Surrogate-model predictions

When Sr(111) on fluorite-structured CaF2(111) is calculated with surrogate r2SCAN+rVV10 (remark: this method failed a lab check: a work of adhesion's change between two substrates), the work of separation (WoS) is 0.34 J m⁻².
We ran surrogate r2SCAN+rVV10 on R-3m Bi(01-12) on Pm-3m MgPd(110) and found that its work of interfacial separation is 1.42 J m⁻².
We ran surrogate r2SCAN+rVV10 on P-4m2 AlInP2(001) [zincblende (100)] on Fd-3m Co3O4(100) and found that its work of interfacial separation is 2.5 J m⁻².
We ran surrogate r2SCAN+rVV10 on a MoSi2(001) (I4/mmm)/ZrAl3(101) (I4/mmm) stack and found that its work of interfacial separation is 3.08 J m⁻².
We ran surrogate r2SCAN+rVV10 on Fd-3m YIr2(110) on Fd-3m HfW2(110) and found that its work of interfacial separation is 6.24 J m⁻².
When a ZrTe(11-20) (P-6m2)/Nb2C(100) (Pnma) stack is calculated with surrogate r2SCAN+rVV10, the work of interfacial separation is 2.4 J m⁻².
When a ZrS(001) (P4/nmm)/ZrB2(11-20) (P6/mmm) stack is calculated with surrogate r2SCAN+rVV10, the work of interfacial separation is 2.4 J m⁻².
When a Hf2N2S(0001) (P-3m1)/Cs2HgO2(110) (I4/mmm) stack is calculated with surrogate r2SCAN+rVV10, the work of interfacial separation is 0.96 J m⁻².
We ran surrogate r2SCAN+rVV10 on a Ta(110) (Im-3m)/CuInO2(01-12) (R-3m) stack (remark: this method failed a lab check: work of separation) and found that its work of interfacial separation is 2.8 J m⁻².
When P21/m ZrS3(001) on Fm-3m GeTe(110) is calculated with surrogate r2SCAN+rVV10, the work of interfacial separation is 0.3 J m⁻².
We ran surrogate r2SCAN+rVV10 on a PtIn2(111) (Fm-3m)/TaNi2(001) (I4/mmm) stack and found that its work of interfacial separation is 2.68 J m⁻².
We ran surrogate r2SCAN+rVV10 on a LaRh(111) (Cmcm)/PaAs(100) (Fm-3m) stack and found that its work of interfacial separation is 2.23 J m⁻².
When a SrMg(100) (Pm-3m)/CdS(100) (F-43m) stack is calculated with surrogate r2SCAN+rVV10 (remark: this method failed a lab check: work of separation), the work of interfacial separation is 2.5 J m⁻².
We ran surrogate r2SCAN+rVV10 on a Sr3SnO(110) (Pm-3m)/PtS(101) (P42/mmc) stack (remark: this method failed a lab check: work of separation) and found that its work of interfacial separation is 1.71 J m⁻².
We ran surrogate r2SCAN+rVV10 on Pb(111) on Sn-ended SrSnO3(010) (orthorhombic perovskite structure) (remark: this method failed a lab check: a work of adhesion's change between two substrates) and found that its work of separation (WoS) is 0.94 J m⁻².
When a Mo(110) (Im-3m)/KTbS2(10-14) (R-3m) stack is calculated with surrogate r2SCAN+rVV10 (remark: this method failed a lab check: work of separation), the work of interfacial separation is 1.72 J m⁻².
We ran surrogate r2SCAN+rVV10 on a MgGeAs2(110) (I-42d)/SnSe2(0001) (P-3m1) stack and found that its work of interfacial separation is 0.23 J m⁻².
When a Ti4O5(100) (I4/m)/PbSe(100) (Fm-3m) stack is calculated with surrogate r2SCAN+rVV10 (remark: this method failed a lab check: work of separation), the work of interfacial separation is 1.43 J m⁻².
We ran surrogate r2SCAN+rVV10 on a LaMg3(100) (Fm-3m)/Ti5Si3(10-10) (P63/mcm) stack and found that its work of interfacial separation is 2.31 J m⁻².
When a Pt2Si(112) (I4/mmm)/NdHg(100) (Pm-3m) stack is calculated with surrogate r2SCAN+rVV10, the work of interfacial separation is 3.3 J m⁻².
We ran surrogate r2SCAN+rVV10 on W(110) on C40-structured VSi2(0001) (remark: this method has passed no lab check, and failed one on pairs that react) and found that its work of separation (WoS) is 5.36 J m⁻².
We ran surrogate r2SCAN+rVV10 on a CaSnO3(100) (Pnma)/Mg2Si(110) (Fm-3m) stack and found that its work of interfacial separation is 1.91 J m⁻².
We ran surrogate r2SCAN+rVV10 on a Li3Sb(100) (Fm-3m)/Ba2PCl(10-14) (R-3m) stack and found that its work of interfacial separation is 0.96 J m⁻².
We ran surrogate r2SCAN+rVV10 on a ZrRh3(110) (Pm-3m)/LaAlO3(10-14) (R-3c) stack (remark: this method failed a lab check: work of separation) and found that its work of interfacial separation is 2.05 J m⁻².